Estimates for ideal, clean interfaces

ML-predicted r2SCAN+rVV10 run on Hf(0001) [P63/mmc]/Co2Al9(101) [P21/c] junction finished: ideal work of separation = 4 J/m²